Values estimated by a neural network for possibly hypothetical materials (not calculations):

## AlGeSi2 (P21/m), (011) surface
ML-RPBE results
adsorption energy of H by RPBE: -0.47 eV

## hexagonal Ba2TaN3 (P-6)
ML-r2SCAN results
mean linear thermal expansion at 300 K: 9.5 ppm/K

## R-3m NaHF2(01-12) on Cmcm HfSi(010)
ML-r2SCAN+rVV10 results
remark: this method failed a lab check
work of separation: 0.65 J/m²

## triclinic ZnAuGaS3 (P1)
ML-r2SCAN+rVV10 results
mean electron effective mass: 0.251 m_e

## Zn13Ni2GeIr5 (P-1), (011) surface
ML-RPBE results
adsorption energy of O by RPBE: 0.39 eV

## PtBi on AlGaN2(000-1)
ML-r2SCAN results
interface energy: 2.05 J/m²

## a-CaO–P2O5–ZrO2 (76.7 mol% CaO, 11.1 mol% P2O5, 12.2 mol% ZrO2)
ML-r2SCAN results
remark: a learned potential made the glass
static dielectric constant: 12.6

## trigonal Na3C7H2 (P321)
ML-r2SCAN+rVV10 results
predicted band gap: 0.00 eV

## Ba6CeO8 (Fm-3m)
ML-r2SCAN results
static dielectric constant: 26.6

## LaScO3/BiAl0.25Sc0.75O3 grown on PbZr0.75Ti0.25O3(001)
an ML model of a dielectric-dependent hybrid+SOC results
remark: this method failed a lab check
hole barrier from the first layer into the second: -0.81 eV

## tetragonal NaCuVO4 (I-4)
ML-r2SCAN+U results
formation energy: -1.88 eV/atom

## hexagonal Sc2InO (P63/mmc)
ML-r2SCAN results
plasma frequency: 3.42 eV

## tetragonal CFe2F6 (P42/mnm)
ML-r2SCAN+U results
remark: without LO-TO splitting
highest zone-center phonon frequency: 1151 cm-1

## hexagonal LaCuO2 (P63/mmc)
ML-r2SCAN results
static dielectric constant: 12.2

## 4H-SiC/Sc0.6Si0.4O1.03N0.44 interface
ML-r2SCAN with hybrid band edges results
remark: a learned potential made the glass; this method failed a lab check
electron barrier: 1.10 eV

## HgCdS (Hg content 50%)/Al0.0625Ga0.9375As0.75Sb0.25 grown on GaAs(001)
ML-HSE06+SOC results
remark: this method failed a lab check
hole barrier from the first layer into the second: -1.16 eV